Estimates for ideal, clean interfaces

Compound  Theory  Work of separation [J/m2]
Fd-3m LiZn (100)/Fm-3m Cu (110) junction  surrogate r2SCAN+rVV10  2.55
Fm-3m Cu(110) on P-6m2 NbN(10-12)  surrogate r2SCAN+rVV10  3.38